# Estimates from a network trained on simulations for real and hypothetical materials (not calculations)

## Ba1 Co1 O5 Y2 (P2_1/c)
ML-HSE06 results
energy gain of the FM state over the most stable alternative spin configuration: -6 meV per magnetic atom

## Pd5 Sc1 Zr4 (P4/mmm)
ML-r2SCAN results
shear sound velocity: 1.73 km/s